Estimated by a model fitted to DFT

compound & system & functional & charge-conserving binding energy for S_N(+1) + Y_Al(0) → S_N–Y_Al(+1) [eV] \\
\hline
wurtzite AlN & one S atom in place of a host N atom adjacent to a single Y atom replacing Al & estimated HSE06 & -0.08 \\